crystal; symmetry; system; functional; remark; result
TiBiPd8; P63/mmc; -; ML-r²SCAN; -; Young's modulus of elasticity 153 GPa
BaCa2Ag2In2; R-3m; -; ML-r²SCAN; -; R(633 nm) 57.0 %
B1 Rh5 Ta4; P4/mmm; -; ML-r²SCAN; -; 700–1350 nm absorption cross section per volume of a sphere in water in the small-particle limit 5.53 μm²/μm³
Si24H28O11S2; C2; -; ML-r2SCAN+rVV10 shifted to the HSE06 gap; -; static refractive index n(0) 1.90
film of CuZn(110) on VN(001); -; -; ML-r2SCAN+rVV10; this method failed a lab check; contact angle 93 °
C1 Hf2 S1; P6₃/mmc; -; ML-r²SCAN; -; position of the reflectivity dip 409 nm
Ga4C3; R-3m; Ge on C's site; ML-r2SCAN with HSE06 band edges; further charges may be stable; charge-state transition level (+/0) under the CBM 1.31 eV
NaAg2AcF8; I422; -; ML-r2SCAN shifted to the HSE06 gap; -; Vd 19.0
Pd6 Pt1 Sb1; P4/mmm; -; ML-r²SCAN; -; T_Debye 239 K
BaZn11; I41/amd; -; ML-r²SCAN; -; universal elastic anisotropy index 0.063
In9 S6 Sn1; I4/m; -; ML-r2SCAN+rVV10; -; interband contribution to ε2 at 1 eV 11.2
Au6 Hf6 N1; Fd3̄m; -; ML-r²SCAN; -; bulk-to-shear modulus ratio 2.89